MgMn<sub>2</sub>S<sub>3</sub> (magnesium manganese sulfide) (Imm2, No. 44) by ML-r2SCAN+U → B<sub>0</sub> 62 GPa
K2PaNpSe4 (P2/m) by ML-r2SCAN+rVV10 → B<sub>0</sub> 42.8 GPa
Hf<sub>2</sub>Zr<sub>2</sub>Se<sub>3</sub> (hafnium zirconium selenide) (C2/m, No. 12) by ML-DFT-r2SCAN → B<sub>0</sub> 101 GPa
intermetallic Mg<sub>8</sub>Ag<sub>2</sub>Al (Imm2, No. 44) by ML-DFT-r2SCAN → B<sub>0</sub> 50.1 GPa
Ga3Ag12Ge6Te4 (Pmmm) by ML-r2SCAN+rVV10 → B<sub>0</sub> 66 GPa
BaCaRu<sub>2</sub>Si<sub>2</sub> (barium calcium ruthenium silicide) (C2/m, No. 12) by ML-DFT-r2SCAN → B<sub>0</sub> 49.3 GPa
H14Pt2C13O7 (Pmc21) by ML-r2SCAN+rVV10 → B<sub>0</sub> 17.9 GPa
Mg1 O8 P2 Ti1 (Cmm2) by ML-DFT-r2SCAN → B<sub>0</sub> 125 GPa
Ba<sub>4</sub>Sc<sub>3</sub>Nb<sub>2</sub>V<sub>3</sub>O<sub>21</sub> (Fm-3m, No. 225) by ML-DFT-r2SCAN → B<sub>0</sub> 169 GPa
La<sub>5</sub>GaSb<sub>2</sub>Te (P4/mbm, No. 127) by ML-DFT-r2SCAN → B<sub>0</sub> 55 GPa
BaWF<sub>6</sub> (barium tungsten fluoride) (R-3, No. 148) by ML-DFT-r2SCAN → B<sub>0</sub> 31.3 GPa
Nb<sub>2</sub>MoTe<sub>4</sub> (niobium molybdenum telluride) (I4/mmm, No. 139) by ML-r2SCAN+rVV10 → B<sub>0</sub> 74 GPa
CsGaIr<sub>2</sub>Si<sub>3</sub> (cesium gallium iridium silicide) (F222, No. 22) by ML-DFT-r2SCAN → B<sub>0</sub> 64 GPa
Ag<sub>2</sub>ZnSiTe<sub>2</sub>Se<sub>2</sub> (C2, No. 5) by ML-DFT-r2SCAN → B<sub>0</sub> 49.7 GPa
Ca2CdAlO5 (Ima2) by ML-r2SCAN+U → B<sub>0</sub> 113 GPa
Cu<sub>3</sub>TiO<sub>4</sub> (copper titanium oxide) (P-1, No. 2) by ML-r2SCAN+U → B<sub>0</sub> 117 GPa